Estimated by a model fitted to DFT

* Al2O3, +1 state of As interstitial, corundum: ML-r2SCAN energy barrier for diffusion (excluding formation) 2.17 eV
* HfZrO4 (Pc), O atom at an interstitial site beside substitutional Ga on the O sublattice, an ordered alloy: surrogate HSE06 Fermi-level-dependent binding energy at mid-gap 2.8 eV
* bulk 2H-WSe2, complex of an interstitial Ni atom and an extra O atom between lattice sites at nearest-neighbour separation: ML-estimated HSE06 equilibrium binding energy at the conduction band's bottom 0.37 eV
* c-Si, C atom occupying a Si site paired with Sc in place of one Si atom: ML-estimated HSE06 (remark: shallow levels aren't counted) 0/-1 charge-state transition energy above the VBM 0.28 eV
* alpha-quartz SiO2 (P3221), vacancy on the Si sublattice directly beside interstitial Na: surrogate HSE06 (remark: shallow levels aren't counted) charge transition level (-2/-3) below the conduction band minimum 2.82 eV
* 4H-SiC, complex of In occupying one Si site and P at a site normally held by Si at nearest-neighbour separation: ML-predicted HSE06 (remark: shallow levels aren't counted) +1/0 ionization level above the VBM 0 eV
* wurtzite ZnO, complex of As on the Zn site and a Li_i interstitial: surrogate HSE06 pair binding energy at total charge +2 -0.42 eV
* A-type La2O3, Nb on La's site next to P on O's site: ML-predicted HSE06 energy lowering upon pairing, Nb_La(-1) + P_O(-1) → Nb_La–P_O(-2) 0.95 eV
* beta-Ga2O3 (C2/m), complex of Ge substituting for Ga and Sr on the Ga sublattice at nearest-neighbour separation: ML-HSE06 binding energy (positive if they attract) (Ge_Ga(+1) + Sr_Ga(-1) → Ge_Ga–Sr_Ga(0)) 0.48 eV
* rutile GeO2, interstitial N atom and Sc occupying one Ge site on neighbouring sites: ML-HSE06 binding energy with pair and constituents neutral 2.32 eV
* bixbyite In2O3, Sc_In-F_i pair: estimated HSE06 (remark: shallow levels aren't counted) 0/-1 ionization level above the VBM 1.12 eV
* rutile TiO2 (P42/mnm), nitrogen in place of one oxygen atom paired with a H_i interstitial: surrogate HSE06 binding energy (positive if they attract) (N_O(+5) + H_i(+1) → N_O–H_i(+6)) 0.15 eV
* ZrSiO4, interstitial N atom, q = -1, zircon-type: ML-predicted HSE06 migration enthalpy 1.35 eV
* GaAs, interstitial Cr atom in charge state +3, zinc-blende: ML-r2SCAN energy barrier for diffusion (excluding formation) 1.25 eV
* c-BN, C on B's site next to Ta on B's site: ML-HSE06 complex binding energy, C_B(+1) + Ta_B(+2) → C_B–Ta_B(+3) -1.2 eV
* m-HfO2, interstitial N atom adjacent to Br on the O sublattice: ML-HSE06 (remark: shallow levels aren't counted) CBM-referenced depth of ε(+6/+4) 5.53 eV
* wurtzite GaN (P63mc), Sn on Ga's site next to W on Ga's site: ML-estimated HSE06 charge-conserving binding energy for Sn_Ga(+1) + W_Ga(+2) → Sn_Ga–W_Ga(+3) -0.87 eV
* CdTe (F-43m), interstitial Si atoms, q = +4, zinc-blende: estimated HSE06 kinetic barrier to long-range diffusion 1.44 eV
* crystalline InGaZnO4, with Ga and Zn ordered in rows, As on Zn's site next to Re on In's site: estimated HSE06 pair binding energy for a Fermi level at the valence band's top -3.33 eV
* sinoite (Si2N2O), Ba atom occupying a Si site next to C in place of one N atom: estimated HSE06 complex binding energy for total charge -3 -1.8 eV
* monoclinic ZrO2, single Ca atom replacing Zr paired with the C-on-Zr substitution at nearest-neighbour distance: ML-predicted HSE06 binding energy with pair and constituents neutral 1.53 eV
* rutile SnO2, Na substituting for Sn as a nearest neighbour of the Ag_Sn substitutional defect: ML-predicted HSE06 (remark: shallow levels aren't counted) CBM-referenced depth of ε(0/-1) 1.88 eV
* β-Si3N4, Ta at a site normally held by Si adjacent to C substituting for N: ML-estimated HSE06 binding energy (positive if they attract) (C_N(-1) + Ta_Si(-1) → C_N–Ta_Si(-2)) -0.55 eV
* 2H-MoS2 (P63/mmc), Li on Mo's site next to interstitial Ni: ML-predicted HSE06 binding energy for E_F pinned at mid-gap 1.82 eV